Calculated results with some random noise added

Formula  Symmetry  Case  Functional  Result
4H-CSi  -  B(Si)–H(i) pair  approximate hybrid DFT (HSE06)  binding energy ((B(Si)-H(i))⁻¹ from B(Si)⁻¹ + H(i)⁰, positive means attraction) 1.28 eV
monoclinic HfO2  P2_1/c  N(O)–Ti(Hf) pair  approximate hybrid DFT (HSE06)  binding energy (E_F at midgap, positive means attraction) -0.24 eV